Crystal, Symmetry, Functional, Refractive index anisotropy (Δn)
magnesium aluminum tantalum oxide Mg2AlTaO6, "R3c, no. 161", ML-hybrid DFT (HSE06), 0.03
bismuth niobate, "C2/c, no. 15", ML-DFT (r2SCAN), 0.19
technetium tetrachloride, "P2/c, no. 13", ML-r2SCAN+rVV10 and HSE06, 0.28
strontium calcium tantalum oxide SrCaTa2O7, "Immm, no. 71", ML-DFT (r2SCAN), 0.06
PbZn4SiTeO10, "Pnma, no. 62", ML-hybrid DFT (HSE06), 0.03
scheelite-type strontium chromate, -, ML-hybrid DFT (HSE06), 0.03
HfZr6O14, Pccm, "ML-r2SCANh, of the electrons alone, at long wavelengths", 0.08
Cs5VO4F2, "Amm2, no. 38", ML-DFT (r2SCAN), 0.02
Ra5Ca5P6Cl2O24, "P-1, no. 2", ML-hybrid DFT (HSE06), 0.02
lanthanum neodymium scandium sulfide La21Nd8Sc3S48, "P2_1/m, no. 11", ML-hybrid DFT (HSE06), 0.03
TaPO4, "P2_1/c, no. 14", ML-hybrid DFT (HSE06), 0.19
ZnVO3, Cmcm, ML-hybrid DFT (HSE06), 0.12
PbCoGeO4, "P6_3, no. 173", ML-hybrid DFT (HSE06), 0.04
yttrium indium tantalum oxide Y2InTaO7, "Imma, no. 74", ML-hybrid DFT (HSE06), 0.03
SmBr2F, "R3m, no. 160", ML-DFT (r2SCAN), 0.12
Bi2B3Br3, "P1, no. 1", ML-hybrid DFT (HSE06), 0.45